Estimates for ideal, clean interfaces

Formula  Functional  Remark  Work of separation [J/m2]
Ta3Al2C(100) deposited on Mo3Ge(100)  ML-r²SCAN+rVV10  -  5.03
Bi2TeO6(010) deposited on Xe(111)  ML-r²SCAN+rVV10  -  0.17
MoP(10-10) deposited on Pd2Si(0001)  ML-r²SCAN+rVV10  -  2.57
Ag(111) deposited on V3Ge(100)  ML-r²SCAN+rVV10  -  2.37
NdGa2(10-12) deposited on Zr2Si(101)  ML-r²SCAN+rVV10  -  2.67
KYS2(10-14) deposited on Ba3TiS5(001)  ML-r²SCAN+rVV10  -  0.72
LaRu2(111) deposited on Co2MnAl(111)  ML-r²SCAN+rVV10  -  3.51
PtSb(10-10) deposited on CaGe2O5(100)  ML-r²SCAN+rVV10  this method failed a lab check: work of separation  0.43
F-43m CdTe(110) on F-43m AgI(110)  ML-r²SCAN+rVV10  -  0.57
Zr5Ge3(0001) deposited on KYS2(0001)  ML-r²SCAN+rVV10  this method failed a lab check: work of separation  0.98
YPt3(110) deposited on NdB6(111)  ML-r²SCAN+rVV10  -  3.15
TeO3(01-12) deposited on tetragonal ZrO2(001)  ML-r²SCAN+rVV10  -  2.29
PdHg(110) deposited on SrCl2(111)  ML-r²SCAN+rVV10  this method failed a lab check: work of separation  0.34
CuAu(101) on HfSiO4(101) (zircon structure)  ML-r²SCAN+rVV10  this method failed a lab check: a work of adhesion's change between two substrates  0.99
TiTe2(0001) deposited on HfH2(101)  ML-r²SCAN+rVV10  -  0.81
Cmcm CaAg(001) on R-3m PtCoO2(0001)  ML-r²SCAN+rVV10  -  3.87
PrMg(100) deposited on Ti8C5(01-12)  ML-r²SCAN+rVV10  -  1.9
NdSb(100) deposited on RbH(100)  ML-r²SCAN+rVV10  this method failed a lab check: work of separation  0.53
Pm-3n Nb3Pt(110) on P63/mcm Mn5Ge3(10-10)  ML-r²SCAN+rVV10  -  3.91
WB(001) deposited on Zr2Si(001)  ML-r²SCAN+rVV10  -  4.44
K(110)/NiSi2(110) (fluorite type) stack  ML-r²SCAN+rVV10  this method has passed no lab check, and failed one on pairs that react  1.15
Pnma HfSi(210) on P63mc ZnO(10-10)  ML-r²SCAN+rVV10  this method failed a lab check: work of separation  1.94
Bi2Te3(0001) deposited on WSe2(0001)  ML-r²SCAN+rVV10  -  0.26
Cd(0001)/Si2N2O(010) (sinoite type) stack  ML-r²SCAN+rVV10  this method failed its lab check  0.94